Estimates only: a machine-learned model predicted what each named method would give, and no value below is a calculation or measurement. Some random noise has been added.

The short answer is that the surrogate r2SCAN segregation energy per atom (most stable interface position minus a position inside the semiconductor) for a single Sb atom replacing Si at the Gd/Si(001) interface (remark: an idealized interface) is -0.96 eV.
We consider one Hf atom in an interstitial position sitting between the Ta2Ni film and the Si(111) surface (remark: an idealized interface), for which the surrogate r2SCAN segregation energy (dopant energy at the best interface site minus that inside the semiconductor) is -3.2 eV.
Our surrogate r2SCAN estimate of the best-site segregation energy for Sb occupying one Ge site located at the Ge(111)/Zr5Ge3 boundary (remark: an idealized interface) is -1.0 eV.
With the surrogate r2SCAN functional, the segregation energy (minimum dopant energy over interface sites minus its energy within the semiconductor) for P at a site normally held by Si placed at the NbGe2-on-Si(110) interface (remark: an idealized interface) works out to -1.0 eV.
The short answer is that the surrogate r2SCAN interface segregation energy (lowest-energy interface site minus semiconductor bulk site) for F at an interstitial site at the interface of Pt3In (relaxed from COD 9009698) on Si(110) (remark: an idealized interface) is -1.2 eV.
Surrogate r2SCAN predicts the best-site segregation energy for substitutional Se on the Si site in the interfacial region of Hf2Cu (relaxed from COD 1524980)/Si(001) (remark: an idealized interface) to be about -3.6 eV.
For the amorphous In0.9P0.1O1.6/Si(001) heterointerface hosting one Hf atom in an interstitial position (remark: an idealized interface; a learned potential made the glass), the surrogate r2SCAN solute segregation energy (energy with the dopant at its preferred interface site less that with it in the semiconductor) is -6.5 eV.
Result for the Zn_i defect at the junction of Be5Au and Si(001) (remark: an idealized interface), surrogate r2SCAN level, segregation energy (negative when the best interface site is more stable than a site inside the semiconductor): -2.3 eV.
The surrogate r2SCAN value of the segregation energy (minimum dopant energy over interface sites minus its energy within the semiconductor) for an interface between V3Si and SiGe(110) containing one Pd atom in an interstitial position (remark: an idealized interface) is -1.7 eV.
Here the segregation energy (best interface site versus semiconductor bulk, negative values favour pile-up) for one Ge atom in place of a host Si atom at the Si(110) face beneath a layer of TiN (rock salt) (remark: an idealized interface) is given by surrogate r2SCAN as -0.34 eV.
According to surrogate r2SCAN, the segregation energy per atom (most stable interface position minus a position inside the semiconductor) for the F interstitial at the boundary between Ge(001) and a film of Mo3Si (remark: an idealized interface) equals -1.6 eV.
The surrogate r2SCAN value of the best-site segregation energy for the Pt (fcc)/Ge(110) heterointerface hosting substitutional Ga on the Ge site (remark: an idealized interface) is about -1.1 eV.
The segregation energy per atom (most stable interface position minus a position inside the semiconductor) for Ni at an interstitial site where TiNi2Ga meets Si(001) (remark: an idealized interface), according to surrogate r2SCAN, is -1.1 eV.
We report the surrogate r2SCAN segregation energy for substitutional As on the Ge site placed at the amorphous TiZrO4-on-Ge(001) interface (remark: an idealized interface; a learned potential made the glass) as about -0.4 eV.
System: substitutional B on the Si site at the plane of contact between Mg2La and Si(111) (remark: an idealized interface); functional: surrogate r2SCAN; energy of segregation (dopant at the optimal interface site minus dopant in the semiconductor): -0.9 eV.
Q: What is the surrogate r2SCAN dopant segregation energy (best interface site relative to the semiconductor interior, negative if the interface is preferred) for the Co_i defect at the interface of V2C on Si(001) (remark: an idealized interface)? A: -2.47 eV.
